{"compound": "Zr₄₉Ni₄₃P₈ glass", "method": "ML-r2SCAN", "remark": "a learned potential made the glass", "formation energy per atom [eV atom⁻¹]": -0.47}